Every entry in this file is a machine-learned estimate of what the listed functional would return, not a calculated or measured result. Some random noise has been added.

As for one Li atom in place of a host Zr atom as a nearest neighbour of P occupying one O site in Hf0.5Zr0.5O2 in hafnia's polar orthorhombic form, with Hf and Zr in alternate (001) planes, the defect-pair binding energy (all species neutral, positive for attraction) with ML-predicted HSE06 comes out at about 5.5 eV.
The pair binding energy (neutral charge states, negative if unbound) for Ag occupying one Si site and the F_C substitutional defect in adjacent positions in the SiC (F-43m) lattice, according to ML-predicted HSE06, is 4.4 eV.
ML-predicted HSE06 puts the pairwise binding energy for the first-neighbour pair formed by one Ni atom in an interstitial position and a single Ba atom replacing Sn in SnO2 (remark: all defects neutral) at 4.0 eV.
For the nearest-neighbour configuration of the P-on-O substitution and one Cr atom in place of a host Ge atom in rutile GeO2, the binding energy (cost of moving the two defects far apart, all species neutral) expected from ML-predicted HSE06 is 1.5 eV.
Next is a vacancy left by a missing O atom with Si substituting for Zn as its nearest neighbour in wurtzite ZnO, where ML-predicted HSE06 puts the neutral complex binding energy at -0.54 eV.
Using ML-predicted HSE06, we find that the pairing energy (isolated neutral defects minus neutral pair, positive if bound) for Cd on the W sublattice and Li at a site normally held by W in adjacent positions in the monolayer WSe2 lattice is 0.9 eV.
Within ML-predicted HSE06, the binding energy (separated minus paired, all defects neutral) for the nearest-neighbour pair of the Hf_i defect and Fe at a site normally held by W in bulk 2H-WSe2 comes to 3.1 eV.
ML-predicted HSE06 puts the defect-pair binding energy for the Ti_Ga substitutional defect in the first coordination shell of one Sb atom in place of a host O atom in Ga2O3 (C2/m) (remark: all defects neutral) at about 0.4 eV.
We consider the 1NN complex of substitutional P on the Al site with a vacancy left by a missing As atom in zinc-blende AlAs (remark: all defects neutral), for which the ML-predicted HSE06 defect-defect binding energy is 2.8 eV.
Using ML-predicted HSE06, we find that the pair stabilization energy (energy saved by combining two neutral defects into a neutral complex) for a single P atom replacing As paired with one Mn atom in an interstitial position at nearest-neighbour distance in BAs is 0.6 eV.
We consider one S atom in place of a host O atom directly beside an extra Cl atom between lattice sites in HfSiO4, for which the ML-predicted HSE06 pair binding energy (neutral charge states, negative if unbound) is 1.4 eV.
With ML-predicted HSE06, the pairing energy (isolated neutral defects minus neutral pair, positive if bound) for a pair of adjacent defects in cubic BN comprising Bi at a site normally held by B and a vacant B site is 6.3 eV.
The predicted neutral-state binding energy for a single Mn interstitial and one Ni atom in place of a host Zn atom on neighbouring sites in ZnO, using ML-predicted HSE06, is about 2.75 eV.
For the Ru-on-Mo substitution and one Cl atom in place of a host S atom on neighbouring sites in monolayer MoS2, the ML-predicted HSE06 pairing energy (isolated neutral defects minus neutral pair, positive if bound) is 2.0 eV.
